Output of a DFT surrogate (not calculations):

CuPd(110) coating on MgGa2O4(001) (spinel structure) by ML-r2SCAN+rVV10 with HSE06 band edges → n-type Schottky barrier 1.9 eV
B4 Co7 Ni7 Ta3 V3 [P-6m2] by ML-r2SCAN → formation energy per atom -0.3 eV per atom
Ba5 Hg1 S6 [C2/m] by ML-HSE06 with spin-orbit coupling where it matters, over all directions → electron effective mass 0.5 m₀
C2 Mg1 N2 Ti1 Zr2 [R-3m] by ML-r2SCAN → shear modulus μ 158 GPa